Machine-learning estimates, not calculations

Formula & Symmetry & Case & Functional & Remark & Result \\
\hline
4H-SiC & - & complex of As on the Si site and Mg on the Si site & ML-predicted HSE06 & - & binding energy E$_{b}$ for As$_{Si}^{+}$ + Mg$_{Si}^{-}$ -> (As$_{Si}$–Mg$_{Si}$)$^{0}$ (energy cost of separating the pair) 0.55 eV \\
TiO2 & P42/mnm & Cr migration by the interstitial mechanism, rutile, charge +1 & surrogate r²SCAN & - & migration barrier 1.01 eV \\
molybdenite (MoS$_{2}$) & #194 & complex of C on the Mo site and a vanadium interstitial & estimated HSE06 & shallow levels aren't counted & transition level ε(+/0) measured from the VBM 0.53 eV \\
ordered crystalline InGaZnO$_{4}$ & #10 & Co$_{i}$ diffusion, +3 charge state & ML-estimated r²SCAN & - & migration barrier 1.17 eV \\